Estimated by a model fitted to DFT

With ML-HSE06, we obtain for the Mo interstitial carrying total charge +2 in zinc-blende InP an energy barrier for diffusion (excluding formation) of 1.31 eV.

With ML-predicted HSE06, we obtain for the 0 state of the interstitial Pt atom in zinc-blende ZnS a migration energy of 0.81 eV.

Calculations on a nearest-neighbor pair of a N interstitial and a Be_Ga substitution in hexagonal GaN with ML-predicted HSE06 yield a binding energy evaluated at mid-gap of 1.59 eV.

With surrogate HSE06, we obtain for the As-on-Ga substitution adjacent to the O vacancy in beta-Ga2O3 a complex binding energy for total charge +4 of -1.24 eV.

Calculations on a S atom occupying an O site paired with substitutional Ta on the Zr sublattice in monoclinic ZrO2 with estimated HSE06 (remark: shallow levels aren't counted) yield a ε(0/-1) referenced to the valence band edge of 4.91 eV.

With estimated r2SCAN, we obtain for interstitial Cd [0] in hafnon, HfSiO4 an energy barrier for diffusion (excluding formation) of 0.24 eV.

With ML-estimated HSE06, we obtain for S on O's site next to a vacancy of In in crystalline InGaZnO4, with Ga and Zn ordered in rows a binding energy of the +4 complex of 5.65 eV.

With ML-predicted HSE06, we obtain for Ti on the Zn sublattice immediately neighbouring K at an interstitial site in zinc-blende ZnSe a binding energy of the pair in charge state +3 of -0.72 eV.